Estimated by a model fitted to DFT

{"compound": "cubic Y2O3", "space_group": "Ia-3", "system": "Al on Y's site next to C on Y's site", "method": "ML-estimated hybrid DFT (HSE06)", "remark": "shallow levels aren't counted", "charge-state transition level (4+/3+) referenced to the VBM [eV]": 0.12}
{"compound": "gallium mononitride", "system": "Mn_Ga-As_Ga", "method": "estimated hybrid DFT (HSE06)", "binding energy Eb (Fermi level in the middle of the gap, positive means attraction) [eV]": 1.14}